Surrogate-model predictions

Si (110) on LaFeO3 (100) | ML-predicted r2SCAN+rVV10 | work of separation: 2.07 J/m²
Fd-3m HfMo2(100) on Pm-3m YAg(110) | ML-predicted r2SCAN+rVV10 | work of separation: 3.28 J/m²
Hf5Si3 (0001) on HfIr3 (100) | ML-predicted r2SCAN+rVV10 | work of separation: 5.43 J/m²
Ni3Se2 (10-11) on SrGa4 (112) | ML-predicted r2SCAN+rVV10 | work of separation: 1.35 J/m²
Pb2OClF (010) on BaZrO3 (100) | ML-predicted r2SCAN+rVV10 | work of separation: 0.52 J/m²
TiNb3O6 (10-11) on TlCl (110) | ML-predicted r2SCAN+rVV10 | work of separation: 0.92 J/m²
Pm-3m TmAu(110) on I-43d Th3P4(110) | ML-predicted r2SCAN+rVV10 (remark: this method failed a lab check: work of separation) | work of separation: 1.9 J/m²
Ru (10-10) on Pa (101) | ML-predicted r2SCAN+rVV10 | work of separation: 5.91 J/m²
MgB9N (01-15) on FeAs2 (010) | ML-predicted r2SCAN+rVV10 | work of separation: 2.16 J/m²
MoC (10-10) on TiSi2 (010) (Fddd) | ML-predicted r2SCAN+rVV10 | work of separation: 3.81 J/m²
P63/mmc V2AlC(0001) on Fm-3m NaI(100) | ML-predicted r2SCAN+rVV10 (remark: this method failed a lab check: work of separation) | work of separation: 0.75 J/m²
P-421c Pd4S(110) on C2/m TaSb2(20-1) | ML-predicted r2SCAN+rVV10 | work of separation: 2.87 J/m²
Fm-3m NiSi2(110) on P4/nmm WO3(001) | ML-predicted r2SCAN+rVV10 (remark: this method failed a lab check: work of separation) | work of separation: 1.01 J/m²
Pd3Sn (110) on BP (110) | ML-predicted r2SCAN+rVV10 (remark: this method failed a lab check: work of separation) | work of separation: 2.62 J/m²
Ti2O (0001) on CaHBr (001) | ML-predicted r2SCAN+rVV10 (remark: this method failed a lab check: work of separation) | work of separation: 0.43 J/m²
Cu3Al (001) on NbGe2 (0001) | ML-predicted r2SCAN+rVV10 | work of separation: 3.23 J/m²
Nb (110) on a ReB2 (10−10) substrate | ML-predicted r2SCAN+rVV10 (remark: this method has passed no lab check, and failed one on pairs that react) | work of separation: 5.44 J/m²
ZnAl2S4 (110) on SnO2 (110) | ML-predicted r2SCAN+rVV10 | work of separation: 0.87 J/m²
In (101) on PtSn (10-10) | ML-predicted r2SCAN+rVV10 | work of separation: 1.54 J/m²
P4/mmm MnPd(101) on Fm-3m AgCl(100) | ML-predicted r2SCAN+rVV10 (remark: this method failed a lab check: work of separation) | work of separation: 1.53 J/m²
Ba2Nb5O9 (001) on ZnRh2O4 (100) | ML-predicted r2SCAN+rVV10 (remark: this method failed a lab check: work of separation) | work of separation: 3.16 J/m²
Mo3Ge (100) on RuP2 (010) | ML-predicted r2SCAN+rVV10 (remark: this method failed a lab check: work of separation) | work of separation: 3.41 J/m²
Fddd Ag2SO4(011) on Pnma PbBi2S4(001) | ML-predicted r2SCAN+rVV10 | work of separation: 0.69 J/m²
ThSe2 (100) on BeO (11-20) | ML-predicted r2SCAN+rVV10 | work of separation: 0.3 J/m²
P213 RhSi(110) on Fm-3m Pd(100) | ML-predicted r2SCAN+rVV10 | work of separation: 3.96 J/m²
ZrNi3 (10-10) on NiB (111) | ML-predicted r2SCAN+rVV10 | work of separation: 4.14 J/m²
C2/m Zn2V2O7(021) on I-42d AgAlS2(110) | ML-predicted r2SCAN+rVV10 | work of separation: 0.8 J/m²
Fm-3m BaSe(100) on I41/amd CaCrO4(101) | ML-predicted r2SCAN+rVV10 | work of separation: 0.6 J/m²
AuSn (0001) on Zr5Te4 (110) | ML-predicted r2SCAN+rVV10 | work of separation: 1.26 J/m²
SmRh (110) on Co2AlSi2 (0001) | ML-predicted r2SCAN+rVV10 | work of separation: 3.13 J/m²
Cu (111) on Ba2ZrO4 (001) | ML-predicted r2SCAN+rVV10 (remark: this method failed a lab check: work of separation) | work of separation: 0.87 J/m²
ScSe (100) on Li2O (111) | ML-predicted r2SCAN+rVV10 (remark: this method failed a lab check: work of separation) | work of separation: 0.5 J/m²